Estimates for ideal, clean interfaces

[ML-estimated r2SCAN+rVV10] Pnnm NiSb2(101) on Cmcm CrB(010): ideal work of separation = 2.8 J/m2
[ML-estimated r2SCAN+rVV10] Pna2_1 zinc germanium nitride (010) covered by P4_2/n Nb3Si(100) (remark: this method failed a lab check: work of separation): ideal work of separation = 3.1 J/m2